These calculated values have been blurred a little, so none is exact.

What does approximate r²SCAN give for the shift of the band offsets (Si0.5Ge0.5 less Si) of the Si0.5Ge0.5/Si(001) heterojunction with Sn on an interfacial Ge or Si site (sheet concentration of 1.69×10¹⁴ atoms/cm²) (remark: the alloy is an ordered stand-in)? about -0.01 eV.
Going by approximate HSE06, the binding energy (positive if they attract) (between neutral defects) for N replacing O adjacent to Zn replacing In in bixbyite indium sesquioxide (Ia-3) should be 1.57 eV.
According to approximate r²SCAN, the segregation energy (from the interior of Ge) for Pb substituting for Ge or Si at the Ge/Si(001) heterointerface (sheet concentration of 1.69×10¹⁴ atoms/cm²) equals about 0.0 eV.
The metastable transition level below conduction band (0/-1) for C on O's site in HfZrO4 (Pc, an ordered alloy), according to approximate HSE06, is about 2.12 eV.
The approximate r2SCAN (Ansatz, on VASP's structure) segregation energy from the bulk for the arsenic impurity occupying germanium site 3 in plane 4, surrounded by 1 Ge and 3 Si, at an amorphous Ti0.50(Si,Ge)0.50 contact on Si0.5Ge0.5 (sample 2) is -0.31 eV.
The entry for C2/m Al2O3(100) on Pnma SrHfO3(010) records the approximate r2SCAN+rVV10 with HSE06 band edges conduction offset (film less substrate) as 1.2 eV.
Approximate r²SCAN migration barrier (in all three dimensions) for diffusion of interstitial Ag in cuprite dicopper oxide (neutral, unpaired electrons: 1) (remark: The search reached its limit of time before it had tried every likely hop, so a lower path is likelier than usual; The lowest form's or the saddle's largest moves, in the smaller cell and then in HSE06, add up to over 0.8 Å, so HSE06's value is less sure): about 0.08 eV.
In the approximate r2SCAN (VASP, relaxed) description of the B-doped a-Ti0.50Si0.50/Si contact (sample 9, dopant on Si site 1 in plane 4, with 4 Si neighbors), the segregation energy from the bulk is -1.11 eV.
Approximate HSE06 with spin–orbit coupling predicts the hole barrier from the first layer into the second for the indium phosphide/In0.9375Al0.0625As0.25P0.75 heterojunction on InP(001) to be -0.39 eV.
The approximate HSE06 result for the segregation energy (from the interior of GaN) of Be incorporated on Ga or In sites at the In0.25Ga0.75N/GaN(0001) heterojunction interface (sheet concentration of 2.85×10¹⁴ atoms/cm²) is -0.21 eV.
Using approximate r²SCAN, we find that the segregation energy (from the interior of GaAs) for Cd incorporated on Al or Ga sites at the AlAs/GaAs(001) heterojunction interface (sheet concentration of 1.56×10¹⁴ atoms/cm²) is 0.03 eV.
For a system consisting of In0.125Al0.875As0.5625Sb0.4375/Al0.8125Ga0.1875As0.375Sb0.625 on InP(001), the approximate HSE06 with spin–orbit coupling electron barrier from the first layer into the second is about 0.0 eV.
The approximate r2SCAN+rVV10 with HSE06 band edges functional places the hole barrier for tungsten carbide (10-11) on top of silver orthosilicate (101) (remark: this method failed a lab check: a barrier's change between two metals on one substrate) at about 1.78 eV.
This section concerns diffusion of interstitial Ta in zinc-blende boron monoarsenide (neutral, unpaired electrons: 1), whose migration barrier (in all three dimensions) in approximate HSE06 is 3.62 eV.
For antisite Zn on the Ga sublattice adjacent to an O monovacancy in indium gallium zinc oxide (P2/m, ordered alloy structure), we find the approximate HSE06 binding energy (positive if they attract) (between neutral defects) to be 2.7 eV.
Turning to the indium arsenide/AlAs0.375Sb0.625 heterojunction on GaSb(001), the approximate HSE06 with spin–orbit coupling hole barrier from the first layer into the second amounts to about 0.0 eV.
